Surrogate-model predictions (not simulated directly).

When SrAgAl [Pnma] is calculated with ML-DFT (r2SCAN), the visible light transmittance of a 10 nm film is 24.1 %.